formula; functional; remark; electron Schottky barrier [eV]
monolayer ZrNCl on ZrSiS; ML-r2SCAN+rVV10 with HSE06 band edges; this method failed a lab check; 0.3
Ag(100)/ZrSe₃ monolayer contact; ML-r2SCAN+rVV10 with HSE06 band edges; this method failed a lab check; 0.3
monolayer Bi2Te3 on CuZn(110); ML-r2SCAN+rVV10 with HSE06 band edges; this method failed a lab check; -0.8
CoSi₂(111)/α-In₂Se₃ monolayer (tetrahedral In down) contact; ML-r2SCAN+rVV10 with HSE06 band edges; this method failed a lab check; 0.8
monolayer WS2 on Ti2CCl2; ML-r2SCAN+rVV10 with HSE06 band edges; this method failed a lab check; 0.9
monolayer α-In2Se3 (octahedral In down) on HfN(100); ML-r2SCAN+rVV10 with HSE06 band edges; this method failed a lab check; -0.4
monolayer ZrS2 on Pd(111); ML-r2SCAN+rVV10 with HSE06 band edges; this method failed a lab check; 0.6
PdBi₂/α-In₂Se₃ monolayer (octahedral In down) contact; ML-r2SCAN+rVV10 with HSE06 band edges; this method failed a lab check; -0.5
Zn(0001)/WSe₂ monolayer contact; ML-r2SCAN+rVV10 with HSE06 band edges; this method failed a lab check; 0.7
Mo(111)/ZrS₂ monolayer contact; ML-r2SCAN+rVV10 with HSE06 band edges; this method failed a lab check; 0.5
TaC(100)/WSi₂N₄ monolayer contact; ML-r2SCAN+rVV10 with HSE06 band edges; this method failed a lab check; 0.4
PtTe/Sb₂Te₃ monolayer contact; ML-r2SCAN+rVV10 with HSE06 band edges; this method failed a lab check; 0.2
Cd(0001)/TiS₃ monolayer contact; ML-r2SCAN+rVV10 with HSE06 band edges; this method failed a lab check; 0.2
Ru(0001)/InSe monolayer contact; ML-r2SCAN+rVV10 with HSE06 band edges; this method failed a lab check; 0.5
RuO₂(110)/WSi₂N₄ monolayer contact; ML-r2SCAN+rVV10 with HSE06 band edges; this method failed a lab check; 2.1
monolayer ZrNCl on Td-WTe2; ML-r2SCAN+rVV10 with HSE06 band edges; this method failed a lab check; 0.2
Sb(011̄2)/WS₂ monolayer contact; ML-r2SCAN+rVV10 with HSE06 band edges; this method failed a lab check; 0.5
ZrSiS/Bi₂Te₃ monolayer contact; ML-r2SCAN+rVV10 with HSE06 band edges; this method failed a lab check; -0.3
Rh(111)/Bi₂Se₃ monolayer contact; ML-r2SCAN+rVV10 with HSE06 band edges; this method failed a lab check; -0.7
NbS₂/PtS₂ monolayer contact; ML-r2SCAN+rVV10 with HSE06 band edges; this method failed a lab check; 1.8
Os(101̄0)/GaSe monolayer contact; ML-r2SCAN+rVV10 with HSE06 band edges; this method failed a lab check; 1.0
Hf(0001)/PtTe₂ monolayer contact; ML-r2SCAN+rVV10 with HSE06 band edges; this method failed a lab check; 1.0
TaN(100)/SnSe₂ monolayer contact; ML-r2SCAN+rVV10 with HSE06 band edges; this method failed a lab check; 0.1
monolayer MoTe2 on TaC(100); ML-r2SCAN+rVV10 with HSE06 band edges; this method failed a lab check; 0.3